| crystal | symmetry | functional | result |
|---|---|---|---|
| TiCu on 6H-SiC(0001) | - | ML-r²SCAN | interfacial energy 1.07 J m⁻² |
| Y3MgAlS7 | P63 | ML-r²SCAN | shear elastic modulus 37.5 GPa |